Note: every value here is a machine-learned estimate of the named method's result; none was calculated or measured. Some random noise has been added.

In this work, the interface segregation energy (lowest-energy interface site minus semiconductor bulk site) for an interstitial Sc atom at the Ge(001) face beneath a layer of Cr (remark: an idealized interface) at the estimated r2SCAN level is about -3.17 eV.
The bulk-to-interface transfer energy (dopant energy at the best interface site minus that in the semiconductor) for a single Sc interstitial at the Si(110) face beneath a layer of NiSi2 (remark: an idealized interface), according to estimated r2SCAN, is -1.3 eV.
The estimated r2SCAN number for the segregation energy per dopant atom of the Ta_i defect at the interface between La5Si3 and Si(001) (remark: an idealized interface) is -1.7 eV.
With estimated r2SCAN, the segregation energy (dopant energy at the best interface site minus that inside the semiconductor) for an interstitial Co atom at the interface of Hf4CuSi4 on Si(001) (remark: an idealized interface) is -2.5 eV.
Within estimated HSE06, the binding energy (cost of moving the two defects far apart, all species neutral) for a complex of Al at a site normally held by W and the O_Se substitutional defect at nearest-neighbour separation in WSe2 (P63/mmc) comes to 0.6 eV.
If you need the segregation energy for S occupying one Si site at the buried interface of Mo-covered SiGe(110) (remark: an idealized interface), estimated r2SCAN gives about -2.90 eV.
Estimated r2SCAN+rVV10 film-substrate work of separation (including relaxation, with the impurity remaining on the surface where it is more stable) for the Ag(111)/paratellurite-type TeO2(101) interface after the addition of 10.4 atoms/nm² of Cl (remark: this method failed a lab check: a work of adhesion's change between two substrates): about 0.5 J/m².
For a pair of adjacent defects in monolayer WSe2 comprising a vacant Se site and Si occupying one Se site, the pair binding energy (neutral charge states, negative if unbound) expected from estimated HSE06 is 0.4 eV.
With exchange and correlation described by estimated r2SCAN, the interface segregation energy for a single Ru interstitial at the interface that Si(111) forms with V3Ge (remark: an idealized interface) is about -3.7 eV.
Density functional theory with estimated HSE06 puts the neutral-state binding energy for the nearest-neighbour configuration of substitutional Mg on the Ge site and the Zn_i defect in SiGe (F-43m) at 2.4 eV.
Property: work of separation (relaxed, with the impurity staying on whichever surface gives the lower energy); system: the Ag(001)/Ta-ended Ta2B(001) (CuAl2 structure) interface after the addition of 9.0 atoms/nm² of O (remark: this method has passed no lab check, and failed one on pairs that react); estimated r2SCAN+rVV10 value: 1.1 J/m2.
This section concerns Pd(001) on W-ended CuAl2-type W2B(001) with 9.7 P atoms per square nanometre trapped beneath the film (remark: not checked against measurements), whose relaxed interfacial work of separation in estimated r2SCAN is about 2.7 J/m2.
Using estimated HSE06, we find that the defect binding energy (pair and separate parts all uncharged, positive means bound) for the Au_Ti substitutional defect paired with a vacancy left by a missing Ti atom at nearest-neighbour distance in anatase TiO2 is 0.60 eV.
Next is the 1NN complex of a single Mn interstitial with interstitial Na in Si, where estimated HSE06 puts the pair binding energy (neutral charge states, negative if unbound) at 0.7 eV.
Applied to the 1NN complex of Sn occupying one Si site with an interstitial Pd atom in SiGe, ordered as zinc blende (the real alloy is random), estimated HSE06 gives the binding energy (separated minus paired, all defects neutral) as about 0.2 eV.
